Predictions of a model fitted to DFT for known or invented materials (not first-principles results).

ML-r2SCAN+rVV10 gives a (11$\bar{1}$)-oriented La$_{2}$O$_{6}$C$_{4}$ surface (space group C2/m) an ionization energy of 6.01 eV.

ML-r²SCAN predicts that a (001)-oriented Zn$_{2}$HgMg$_{2}$Se$_{5}$ surface (space group I$\bar{4}$m2) has an ionization energy of 5.98 eV.

ML-r2SCAN+rVV10 gives a (101)-oriented V$_{2}$Sn$_{6}$Ge$_{3}$Mo$_{2}$O$_{29}$ surface (space group C2) an ionization energy of 7.66 eV.

ML-r²SCAN predicts that a (011)-oriented MnBaRbS$_{4}$ surface (space group P2$_{1}$/m) has an ionization energy of 4.35 eV.